Estimates for ideal, clean interfaces

{"formula": "trigonal palladium ditelluride (0001) deposited on cubic Co₂MnGe(111)", "xc": "estimated r2SCAN+rVV10", "work of separation [J/m^2]": 2.71}
{"formula": "Fm-3m Ag(110) on R-3 Pd20Te7(01-12)", "xc": "estimated r2SCAN+rVV10", "work of separation [J/m^2]": 2.07}
{"formula": "orthorhombic platinum silicide (101) deposited on cubic lead sulfide (110)", "xc": "estimated r2SCAN+rVV10", "remark": "this method failed a lab check: work of separation", "work of separation [J/m^2]": 1.1}
{"formula": "P6/mmm ZrB2(11-20) on Fd-3m Ge(111)", "xc": "estimated r2SCAN+rVV10", "remark": "this method failed a lab check: work of separation", "work of separation [J/m^2]": 2.71}
{"formula": "orthorhombic platinum monogermanide (001) deposited on tetragonal niobium arsenide (103)", "xc": "estimated r2SCAN+rVV10", "work of separation [J/m^2]": 1.68}
{"formula": "cubic gold(110) deposited on cubic aluminum(111)", "xc": "estimated r2SCAN+rVV10", "work of separation [J/m^2]": 2.63}
{"formula": "cubic niobium monoxide (100) deposited on tetragonal V₃B₂(100)", "xc": "estimated r2SCAN+rVV10", "work of separation [J/m^2]": 5.37}
{"formula": "cubic lanthanum hexaboride (111) deposited on hexagonal zirconium(101̄1)", "xc": "estimated r2SCAN+rVV10", "work of separation [J/m^2]": 3.18}
{"formula": "tetragonal CoGa₃(111) deposited on orthorhombic magnesium tetraboride (100)", "xc": "estimated r2SCAN+rVV10", "remark": "this method failed a lab check: work of separation", "work of separation [J/m^2]": 1.61}
{"formula": "tetragonal indium(001) deposited on orthorhombic zirconium monosilicide (111)", "xc": "estimated r2SCAN+rVV10", "work of separation [J/m^2]": 1.52}
{"formula": "orthorhombic molybdenum diphosphide (010) deposited on tetragonal Ba₂HfS₄(001)", "xc": "estimated r2SCAN+rVV10", "remark": "this method failed a lab check: work of separation", "work of separation [J/m^2]": 0.64}
{"formula": "hexagonal zirconium diboride (0001) deposited on trigonal praseodymium oxysulfide (0001)", "xc": "estimated r2SCAN+rVV10", "remark": "this method failed a lab check: work of separation", "work of separation [J/m^2]": 1.86}
{"formula": "titanium disilicide (010) (Cmcm) deposited on hexagonal cadmium sulfide (112̄0)", "xc": "estimated r2SCAN+rVV10", "remark": "this method failed a lab check: work of separation", "work of separation [J/m^2]": 1.49}
{"formula": "monoclinic tantalum pentoxide (100) deposited on orthorhombic ScAlN₂(010) [wurtzite (10-10)]", "xc": "estimated r2SCAN+rVV10", "work of separation [J/m^2]": 2.03}
{"formula": "orthorhombic titanium digermanide (111) deposited on cubic aluminum(111)", "xc": "estimated r2SCAN+rVV10", "work of separation [J/m^2]": 1.62}
{"formula": "cubic PrPt₂(100) deposited on orthorhombic bismuth metasilicate (110)", "xc": "estimated r2SCAN+rVV10", "remark": "this method failed a lab check: work of separation", "work of separation [J/m^2]": 2.67}